Machine-learning estimates, not calculations

4H-SiC, B at a site normally held by Si with the Ge_C substitutional defect as its nearest neighbour / ML-predicted HSE06 / energy released by the reaction B_Si(0) + Ge_C(0) → B_Si–Ge_C(0): 1.86 eV
monoclinic HfO2 in P21/c, Nb_Hf-Li_i complex / estimated HSE06 / binding energy of the pair in charge state +1: 0.18 eV
corundum (Al2O3), nearest-neighbor pair of Na at an Al site and C substituting for O / ML-estimated HSE06 / binding energy (positive if they attract) (Fermi level at mid-gap): 0.26 eV
monoclinic ZrO2, silver in place of one zirconium atom paired with tantalum at a zirconium site / estimated HSE06 / binding energy with the Fermi level at the host's own trapped hole's level: -0.02 eV
cubic In2O3, carbon replacing an indium atom beside a B_In substitution / ML-HSE06 / association energy for B_In(+1) + C_In(+1) → B_In–C_In(+2): 0.94 eV
tetragonal SrTiO3, one Y atom in place of a host Sr atom in the first coordination shell of the S-on-O substitution / surrogate HSE06 / pair binding energy at total charge +3: -0.06 eV
β-Ga2O3, magnesium substituting for gallium next to yttrium replacing a gallium atom / ML-HSE06 / binding energy with the Fermi level at the conduction band's bottom: 0.04 eV
bulk 2H-MoS2, Nb on the Mo sublattice next to substitutional Al on the Mo site / estimated HSE06 / binding energy (positive if they attract) (Al_Mo(-1) + Nb_Mo(-1) + h⁺ → Al_Mo–Nb_Mo(-1)): -0.09 eV
CuAu-I ordered InGaAs2 in P-4m2, tantalum in place of one indium atom beside tin in place of one indium atom, an ordered alloy / ML-predicted HSE06 / binding energy when E_F lies at the valence band's top: -0.53 eV
diamond cubic Si, B at a Si site next to a Li interstitial / ML-HSE06 / binding energy (positive if they attract) (B_Si(-1) + Li_i(+1) → B_Si–Li_i(0)): 0.34 eV
hexagonal La2O3, Li at an interstitial site and Hf at a site normally held by La on neighbouring sites / estimated HSE06 / charge-neutral pair binding energy: 0.67 eV
α-GaN, O on the N site paired with an extra, interstitial Cl atom / surrogate HSE06 / pair binding energy at total charge +2: -0.39 eV
diamond-cubic Ge in Fd-3m, nearest-neighbor pair of substitutional Ru on the Ge sublattice and C in place of one Ge atom / ML-predicted HSE06 / charge-conserving binding energy for C_Ge(0) + Ru_Ge(+2) → C_Ge–Ru_Ge(+2): 0.15 eV
zinc-blende CdTe in F-43m, substitutional Mo on the Cd sublattice paired with a F interstitial / ML-HSE06 / binding energy of the pair in charge state -1: 0.11 eV
InGaZnO4 in P2/m, P on In's site next to Si on Ga's site, an ordered alloy / ML-estimated HSE06 / E_B (neutral): 0.19 eV
SiGe, ordered as zinc blende (the real alloy is random), O atom occupying a Si site paired with P on the Si site / ML-HSE06 / binding energy evaluated at mid-gap: 0.45 eV
diamond, Pd at a site normally held by C in the first coordination shell of As substituting for C / surrogate HSE06 / binding energy (positive if they attract) (As_C(+1) + Pd_C(+1) → As_C–Pd_C(+2)): -1.07 eV
α-quartz SiO2, Se on O's site next to interstitial F / ML-HSE06 / binding energy for E_F pinned at the valence band's top: 2.41 eV
h-BN in P63/mmc, single H interstitial with one Cl atom in place of a host N atom as its nearest neighbour / ML-predicted HSE06 / E_B (neutral): 3.83 eV